Estimated by a model fitted to DFT

Within surrogate r2SCAN+rVV10, the Ta₂C(011̄1)/hexagonal NbN(101̄2) interface is found to have a work of interfacial separation of 3.72 J/m².
Within surrogate r2SCAN+rVV10, the CuRhO₂(101̄4)/MgO(100) interface is found to have a work of interfacial separation of 0.92 J/m².
Within surrogate r2SCAN+rVV10, the RuAs₂(010)/CuAlTe₂(103) interface is found to have a work of interfacial separation of 1.03 J/m².
Within surrogate r2SCAN+rVV10, the NdGa₂(101̄1)/Sn(100) interface is found to have a work of interfacial separation of 1.63 J/m².
Within surrogate r2SCAN+rVV10, the AcH₂(111)/Au(100) interface is found to have a work of interfacial separation of 2.35 J/m².
the YbHg(110)/SrMg(110) interface was studied in surrogate r2SCAN+rVV10, where its work of interfacial separation equals 1.43 J/m².
Within surrogate r2SCAN+rVV10, Pbca PdSe2(001) on I-42d CuInS2(101) is found to have a work of interfacial separation of 0.36 J/m².
Within surrogate r2SCAN+rVV10, the TmAu(110)/BeSe(110) interface (remark: this method failed a lab check: work of separation) is found to have a work of interfacial separation of 1.37 J/m².
Within surrogate r2SCAN+rVV10, the CoGa(110)/ZnGa₂O₄(100) interface (remark: this method failed a lab check: work of separation) is found to have a work of interfacial separation of 1.45 J/m².
Within surrogate r2SCAN+rVV10, the FeCo(110)/KErS₂(0001) interface (remark: this method failed a lab check: work of separation) is found to have a work of interfacial separation of 0.42 J/m².
Within surrogate r2SCAN+rVV10, the Bi₂MgO₆(110)/BaTe₂(112) interface is found to have a work of interfacial separation of 1.73 J/m².
I4/mmm NbGa3(001) on P4/mbm Mo3B2(100) was studied in surrogate r2SCAN+rVV10, where its work of interfacial separation equals 4.21 J/m².
the ScS(100)/Ba₂ZrO₄(001) interface was studied in surrogate r2SCAN+rVV10 (remark: this method failed a lab check: work of separation), where its work of interfacial separation equals 0.58 J/m².
Within surrogate r2SCAN+rVV10, the LuPd(110)/Zn₂SnO₄(010) [spinel (110)] interface (remark: this method failed a lab check: work of separation) is found to have a work of interfacial separation of 4.19 J/m².
the AgScO₂(0001)/KMgH₃(110) interface was studied in surrogate r2SCAN+rVV10, where its work of interfacial separation equals 1.76 J/m².
Within surrogate r2SCAN+rVV10, P21/c Pt5Se4(001) on Pm-3m Ti3AlC(110) is found to have a work of interfacial separation of 3.81 J/m².